amorphous 57.1TiO$_2$–22.1Ga$_2$O$_3$–20.7Ta$_2$O$_5$ (mol%)
functional: ML-r2SCAN+rVV10
remark: a learned potential made the glass
E-modulus: 101 GPa

Ba$_3$Al$_2$Te$_6$ in C2/c, #15
functional: ML-HSE
ε$_∞$: 5.98

a-SiO$_2$/(In,Pr)O$_x$/a-HfO$_2$ (In:Pr = 75:25 in the interlayer)
functional: ML-r²SCAN
remark: a learned potential made the glass; this method failed a lab check; the HfO2 is largely crystalline
ΔVt: -0.291 V

NiAl (110) on rutile-structured SnO$_2$ (101)
functional: ML-r2SCAN+rVV10 with HSE06 band edges
Schottky barrier Φ$_n$: -0.22 eV